Machine-learning estimates, not calculations

ML-estimated r2SCAN+rVV10 predicts that the Ti2AlN(0001) [P63/mmc]/Fe3Si(111) [Fm-3m] interface has an ideal work of separation of 4.2 J m⁻².
ML-estimated r2SCAN+rVV10 gives the ZrW2(110) [Fd-3m]/Hf5Ge3(10-10) [P63/mcm] interface an ideal work of separation of 5.95 J m⁻².